ML-r2SCAN with HSE06's shift predicts that a-Zr₀.₄₂Al₀.₃Hf₀.₂₈O₁.₇₁N₀.₀₉ (remark: a learned potential made the glass; this method failed a lab check) has a predicted Tauc gap of 4.58 eV.
ML-HSE06 + SOC gives the AlAsSb (Sb fraction 0.75)–CdSe heterointerface on a (001) In₀.₁₈₇₅Al₀.₈₁₂₅Sb substrate (remark: this method failed a lab check) an electron barrier from the first layer into the second of -0.99 eV.
ML-r2SCAN predicts that Co₄₇Fe₃₃B₁₃Zr₇ amorphous alloy (remark: a learned potential made the glass; the modulus is about 15% above a fully relaxed glass's) has a Young's modulus of 157 GPa.
ML-HSE06 + SOC gives the InAsP (P fraction 0.8125)–In₀.₆₂₅Al₀.₁₈₇₅Ga₀.₁₈₇₅As heterointerface on a (001) In₀.₀₆₂₅Ga₀.₉₃₇₅As substrate (remark: this method failed a lab check) a hole barrier from the first layer into the second of -0.26 eV.
ML-r2SCAN+rVV10 with HSE06 band edges gives BaMgF₄(010) on top of K₂S(110), lattice match 2 a valence offset (film less substrate) of -5.08 eV.
ML-r2SCAN predicts that BaB₂O₄ (Imma) has a formation energy of -2.85 eV per atom.
ML-r2SCAN predicts that NaY₂TaC₂Se₂ (R3̄m) has a bulk modulus of 93 GPa.
ML-r2SCAN gives the LaPt₅–InAs(110) interface an interface energy of 0.38 J/m².
ML-RPBE gives the (112̄0) surface of VGe₂ (P6₂22) an adsorption energy of OH by RPBE of -0.88 eV.
ML-r2SCAN predicts that FeAlNi₂P₂ (Fmm2) has a bulk modulus of 177 GPa.
ML-r2SCAN predicts that Ag₃TiCl₆ (P4₂/mnm) has an electronic permittivity by r2SCAN of 4.33.
ML-r2SCAN+U gives Ta₄V₁₂Se₅O₃₅ (P4̄m2) (at 300 K) an isotopically pure lattice thermal conductivity of 3.9 W/(m K).
ML-r2SCAN+rVV10 gives K₃Al₂As₃ (P2₁/m) a mean lattice thermal conductivity with one isotope of each element at 300 K by the Boltzmann equation in r2SCAN of 1.35 W/(m K).
ML-r2SCAN+rVV10 predicts that the NiAl(110)/In₂O₃(110) (bixbyite structure) interface (remark: this method failed a lab check) has a work of separation of 1.86 J/m².
ML-r2SCAN+rVV10 gives amorphous In17S73Se10 (remark: a learned potential made the glass) a formation energy of -0.17 eV/atom.
ML-r2SCAN with HSE06 band edges predicts that an indium-on-strontium antisite (In(Sr)) in Sr₂InAlO₄ (Aem2) (remark: further charges may be stable) has a transition level above valence band (+1/0) of 1.09 eV.
an ML model of the study of adsorption in HSE06+D4 (starting from r2SCAN+rVV10's structures) gives the (001) surface of Ga₂SbP (P4̄m2) an adsorption energy of S by HSE06+D4 of -0.54 eV.
ML-r2SCAN with HSE06 band edges gives F on S's site in K2SiS4 (C2) (remark: further charges may be stable) a transition level above valence band (0/-1) of 1.88 eV.
ML-r2SCAN predicts that the (010) surface of Rh4InS3 (Cmmm) has a surface energy of 0.77 J/m².
ML-r2SCAN+rVV10 predicts that a-S₇₈Sb₁₆Se₆ (remark: a learned potential made the glass) has a formation energy of 0.02 eV/atom.
ML-r2SCAN+rVV10 predicts that monolayer PbI2 on Co(10-10) has a unrelaxed work of separation of 0.58 J/m².
ML-r2SCAN+rVV10 gives the (012) surface of ZnSiAsP (I2₁2₁2₁) an ionization energy of 5.44 eV.
ML-r2SCAN gives the interface between Ti₃Ta and amorphous ZrO₂ (remark: a learned potential made the glass; this method failed a lab check) an effective work function of 3.78 eV.
ML-r2SCAN gives a dilute Y impurity in W a heat of solution from its element of 2.49 eV.